Machine-learning estimates, not calculations

According to ML-estimated DFT-HSE06, Be on Sn's site next to F on O's site in α-SnO in P4/nmm has a binding energy of the complex (energy cost of separating the pair) for Be_{Sn}^-2 + F_{O}^+1 -> (Be_{Sn}–F_{O})^-1 of 0.73 eV.
At the surrogate DFT-r2SCAN level, Ca migration by the vacancy mechanism in SiC in P63mc (4H, on Si's site, paired with a vacancy of Si, charge 0) shows a migration barrier of 4.44 eV.
At the surrogate DFT-HSE06 level, the P–N complex (P_{Se}–N_{i}) in zinc-blende ZnSe (remark: shallow levels aren't counted) shows a (+2/+1) thermodynamic transition level above the valence band edge of 0.17 eV.
At the ML-DFT-HSE06 level, O on N's site next to Sn on B's site in BN in F-43m (remark: shallow levels aren't counted) shows a (+2/+1) thermodynamic transition level above the valence band edge of 3.1 eV.
At the ML-estimated DFT-HSE06 level, Ti migration by the interstitial mechanism in SnO2 in P42/mnm (rutile, charge +2) shows a migration barrier of 1.25 eV.
At the ML-DFT-HSE06 level, the Ti–Zn complex (Ti_{Si}–Zn_{Si}) in zircon-type hafnium orthosilicate (remark: shallow levels aren't counted) shows a (+1/0) thermodynamic transition level above the valence band edge of 0.49 eV.
According to ML-estimated DFT-HSE06, the Ge–Ni complex (Ge_{i}–Ni_{i}) in zinc-blende Si0.5Ge0.5 (alloy with ordered site occupancy) has a binding energy of the complex (energy cost of separating the pair) for E_F at midgap of 0.58 eV.
According to estimated DFT-HSE06, the Sc–Sc complex (Sc_{Si}–Sc_{Si}) in low quartz (silicon dioxide) has a binding energy of the complex (energy cost of separating the pair) for Sc_{Si}^-1 + Sc_{Si}^0 -> (Sc_{Si}–Sc_{Si})^-1 of 0.68 eV.
At the estimated DFT-HSE06 level, the Al–F complex (Al_{Zr}–F_{i}) in monoclinic ordered Hf0.5Zr0.5O2 in Pc (alloy with ordered site occupancy) shows a binding energy of the complex (energy cost of separating the pair) for Al_{Zr}^0 + F_{i}^0 -> (Al_{Zr}–F_{i})^0 of 1.46 eV.
According to estimated DFT-HSE06, I on O's site next to W on Hf's site in monoclinic HfO2 in P21/c has a binding energy of the complex (energy cost of separating the pair) for I_{O}^+1 + W_{Hf}^0 -> (I_{O}–W_{Hf})^+1 of 0.68 eV.
At the ML-predicted DFT-r2SCAN level, Sn_{i} migration in hexagonal zinc(II) oxide in P6_3mc (wurtzite, net charge 0) shows a migration barrier of 0.94 eV.
At the ML-DFT-r2SCAN level, Sb migration by the interstitial mechanism in GeO2 in P3121 (α-quartz, charge +1) shows a migration barrier of 0.89 eV.
At the ML-DFT-HSE06 level, the Mo–Nb complex (Mo_{Ga}–Nb_{Ga}) in monoclinic gallia shows a binding energy of the complex (energy cost of separating the pair) for E_F at the CBM of 0.15 eV.
According to estimated DFT-HSE06, the K–W complex (K_{Al}–W_{Al}) in θ-aluminium oxide in C2/m (remark: shallow levels aren't counted) has a (−1/−2) thermodynamic transition level above the valence band edge of 5.46 eV.
According to ML-estimated DFT-HSE06, the O–Li complex (O_{P}–Li_{i}) in zinc-blende indium(III) phosphide has a binding energy of the complex (energy cost of separating the pair) for neutral defects of 0.58 eV.
At the ML-DFT-HSE06 level, the Nb–Re complex (Nb_{Al}–Re_{La}) in rhombohedral perovskite lanthanum aluminum oxide shows a binding energy of the complex (energy cost of separating the pair) for Nb_{Al}^+2 + Re_{La}^+2 -> (Nb_{Al}–Re_{La})^+4 of -0.14 eV.